Learned estimates of DFT results for possibly hypothetical materials:

When copper zinc titanium sulfide (Cu2ZnTiS4) [I-4] is calculated with ML-r2SCAN+U and PBEsol+U, the static dielectric constant is 13.4.
When neutral v_Na in sodium tantalum manganese telluride (Na4TaMn3Te8) [P-3m1] (sodium chemical potential at its upper limit) is calculated with ML-r2SCAN, the formation energy is 1.93 eV.
We ran ML-r2SCAN on a neutral Te vacancy in NaCuTe [I41md] (Te-rich) and found that its formation energy is 3.08 eV.
We ran ML-r2SCANh on Li7Gd4CuH3Cl16 [P2_1] and found that its static dielectric constant is 10.0.
We ran ML-r2SCAN with HSE06 band edges on V on Y's site in YVO4 [Cmcm] (remark: further charges may be stable) and found that its transition level above valence band (+1/0) is 2.71 eV.
We ran ML-HSE06 + spin-orbit coupling on GaAs0.5625Sb0.4375/Al0.4375Ga0.5625As on GaAs0.5625Sb0.4375(110) (remark: this method failed a lab check) and found that its hole barrier from the first layer into the second is 0.51 eV.
We ran ML-r2SCAN on the (010) surface of Sm3Au2Sn3 [Cmcm] and found that its work function is 3.37 eV.
When Lu3U3Nb2AgO18 [C2/c] is calculated with ML-HSE06, the estimated band gap is 2.39 eV.
When the junction between InAlAs (In content 68.75%) and AlGaSb (Al content 87.5%) (substrate: GaAs0.25Sb0.75(001)) is calculated with ML-HSE06 + spin-orbit coupling (remark: this method failed a lab check), the electron barrier from the first layer into the second is 0.82 eV.
When magnesium niobium oxide (MgNb2O4) [Pm] is calculated with ML-r2SCAN (remark: without LO-TO splitting), the highest zone-center phonon frequency is 705 cm⁻¹.
When the (011) RaGeO3 surface [P2_12_12_1] (from the bulk band edges) is calculated with ML-r2SCAN, the ionization potential is 5.41 eV.
When Pd(111) on BN(0001) (layered boron nitride structure) is calculated with ML-r2SCAN+rVV10 with HSE06 band edges, the electron barrier is 3.57 eV.
We ran ML-r2SCAN+rVV10 on Ir (111)/Sr-terminated SrMoO3 (001) (remark: this method failed a lab check) and found that its work of separation is 1.66 J/m².
We ran ML-r2SCAN on crystalline Hf3Cd on amorphous HfSiO4 (remark: a learned potential made the glass; this method failed a lab check) and found that its effective work function is 3.88 eV.
When Te_Na in NaLi2Mg6Ga3Te12 [Pmn2_1] (optimal growth conditions for forming the defect) is calculated with ML-r2SCAN with HSE06 band edges (remark: further charges may be stable), the formation energy with Fermi level in mid gap is 1.20 eV.
When RhTiRuO6 [P42nm] is calculated with ML-HSE06, the estimated band gap is 0.98 eV.